Machine-learning estimates, not calculations

* m-HfO2, cobalt interstitial complexed with lutetium substituting for hafnium: ML-predicted HSE (remark: shallow levels aren't counted) transition level ε(0/1−) measured from the VBM 4.31 eV
* sapphire (Al2O3), yttrium substituting for aluminum complexed with tantalum substituting for aluminum: estimated HSE E_bind (positive means attraction) for Fermi level in the middle of the gap 0.21 eV